Estimates, from a fitted model

Columns: ML-estimated fusion temperature [kelvin]; ML-estimated heat of formation [eV atom⁻¹]; ML-estimated volume per atom [Å^3]; ML-estimated Young's modulus [GPa]; ML-estimated bulk modulus [GPa]
CsBaF3 1282, -3.64, 23.5, 42.0, 37
Rh2CoPb 1367, -0.08, 14.91, 141, 180
Ga2Ti7 1697, -0.28, 16.60, 142, 110
Rb3TbCl6 1073, -2.42, 34.9, 19.8, 16
Mn2Mo4C 1924, -0.09, 13.14, 265, 220
NaCd2 669, -0.12, 24.4, 32.5, 29
Y15SnPb9 1927, -0.69, 28.7, 94, 61
Tc2SiO9 750, -1.74, 14.29, 55, 27
EuBr3 (europium(III) bromide) 879, -2.03, 30.1, 28.8, 24
Ga10Co2Se17 1275, -0.71, 24.1, 60, 44
YbSi 1672, -0.73, 21.4, 114, 78
K3Cr2I9 782, -1.02, 38.0, 17.5, 13
Gd3TcO8 1936, -3.07, 13.02, 154, 140
As4Cu12O13 958, -0.89, 12.97, 43.3, 54
K3LuF6 1309, -3.57, 18.32, 44.8, 36
ClF (chlorine monofluoride) 176, -0.50, 20.0, 12.8, 7.7
CaCo2 1331, -0.04, 16.07, 94, 90
K2GeO3 (potassium metagermanate) 1267, -2.08, 17.18, 54, 47
Hf0.08Nb0.92 2455, -0.03, 18.39, 86, 170
Hf21Cd25 1465, -0.15, 21.0, 118, 90
YLuO3 2587, -3.92, 13.97, 201, 160
CeRe 1657, -0.11, 22.7, 76, 100
ScPt2 (space group I4/mmm) 2157, -1.02, 16.53, 221, 200
BaCu2 959, -0.06, 24.6, 38.0, 37
CrAg(PO3)2 1320, -2.15, 12.12, 90, 70
OSe2 503, -0.33, 22.4, 24.2, 15
SbF5 (antimony pentafluoride) (space group P6_3/mmc) 350, -2.26, 15.18, 31.6, 13
K2PrCl5 918, -2.51, 28.1, 27.8, 22
LaCo2Sn 1447, -0.38, 19.42, 105, 90
Sb3C14Cl13 496, -0.03, 21.3, 11.2, 9
LiSeHfN 1900, -1.65, 15.55, 139, 90
RbFeO3 987, -1.46, 15.61, 40.8, 37